Estimated by a model fitted to DFT

- hexagonal BeO (10-10)/chalcopyrite-type CuPN₂ (101): ML-estimated r²SCAN+rVV10 work of separation W_sep 1.27 J m⁻²
- tetragonal Sn (100)/orthorhombic Sr₃P₄ (110): ML-estimated r²SCAN+rVV10 (remark: this method failed a lab check: work of separation) work of separation W_sep 0.76 J m⁻²